Estimated by a model fitted to DFT

Crystal & Method & Remark & Work of separation [J/m^2] \\
\hline
polar orthorhombic hafnia-type ZrO$_{2}$(100) covered by Ag(111) & estimated r2SCAN+rVV10 & this method failed a lab check: a work of adhesion's change between two substrates & 0.73 \\
cubic LaPt$_{2}$(110) grown on tetragonal Zr$_{3}$Si(110) & estimated r2SCAN+rVV10 & - & 3.83 \\
cubic TiRu(100) grown on hexagonal MoC(11-20) & estimated r2SCAN+rVV10 & - & 4.62 \\
rhombohedral Sb$_{2}$TeSe$_{2}$(0001) grown on ferroelectric orthorhombic HfO$_{2}$(100) & estimated r2SCAN+rVV10 & - & 0.33 \\
Zn(0001) on Mo2C(111) (ζ-Fe2N structure) & estimated r2SCAN+rVV10 & this method has passed no lab check, and failed one on pairs that react & 2.63 \\
Pmmn Ag3Sn(001) on P6/mmm LaGa2(0001) & estimated r2SCAN+rVV10 & - & 2.13 \\
tetragonal ZrS(001) grown on tetragonal AlInP$_{2}$(001) [zincblende (100)] & estimated r2SCAN+rVV10 & this method failed a lab check: work of separation & 0.43 \\
orthorhombic Bi$_{2}$TeO$_{6}$(110) grown on tetragonal ZnCN$_{2}$(100) & estimated r2SCAN+rVV10 & - & 1.14 \\
tetragonal HfH$_{2}$(101) grown on hexagonal SrAg$_{5}$(0001) & estimated r2SCAN+rVV10 & - & 1.93 \\
Pm-3m LaMg(100) on P-3m1 CaMg2Bi2(0001) & estimated r2SCAN+rVV10 & this method failed a lab check: work of separation & 1.32 \\
rhombohedral NiS(11-20) grown on cubic ScPt(110) & estimated r2SCAN+rVV10 & - & 2.12 \\
α-Pt$_{2}$Si(100) grown on tetragonal GeO$_{2}$(110) & estimated r2SCAN+rVV10 & this method failed a lab check: work of separation & 1.04 \\
hcp Lu(0001) grown on orthorhombic Sr$_{2}$PdO$_{3}$(001) & estimated r2SCAN+rVV10 & this method failed a lab check: work of separation & 1.99 \\
D03 LaMg$_{3}$(111) grown on cubic ZrN(100) & estimated r2SCAN+rVV10 & - & 1.74 \\
1T-PtTe$_{2}$(0001) grown on cubic Li$_{2}$S(110) & estimated r2SCAN+rVV10 & this method failed a lab check: work of separation & 0.31 \\
rutile-type GeO$_{2}$(100) covered by Nb(110) & estimated r2SCAN+rVV10 & this method failed a lab check: a work of adhesion's change between two substrates & 3.64 \\
Mn5Si3-type Y$_{5}$Si$_{3}$(0001) grown on hexagonal Mg(0001) & estimated r2SCAN+rVV10 & - & 1.54 \\
cubic TiC(100) grown on L12 Ni$_{3}$Si(100) & estimated r2SCAN+rVV10 & - & 3.88 \\
tetragonal W$_{2}$B(101) grown on cubic MgAu(110) & estimated r2SCAN+rVV10 & - & 2.89 \\
orthorhombic Ni$_{2}$Ge(001) grown on monoclinic HfSe$_{3}$(10-1) & estimated r2SCAN+rVV10 & this method failed a lab check: work of separation & 2 \\
cubic ZrRh$_{3}$(100) grown on CsCl-type ThTe(110) & estimated r2SCAN+rVV10 & - & 3.83 \\
R-3m KYS2(0001) on Fmmm Cs2P3(001) & estimated r2SCAN+rVV10 & - & 0.6 \\
N-terminated Ta$_{2}$N(0001) covered by Al(111) & estimated r2SCAN+rVV10 & this method has passed no lab check, and failed one on pairs that react & 2.11 \\
loellingite FeAs$_{2}$(010) grown on hexagonal perovskite Ba$_{5}$Nb$_{4}$O$_{15}$(0001) & estimated r2SCAN+rVV10 & - & 0.37 \\